# ML estimates for materials that may not exist (not first-principles results)

ML-HSE run on AgPrCdTe3 (space group Cmcm) (remark: 4f levels left out) finished: predicted band gap = 1.53 eV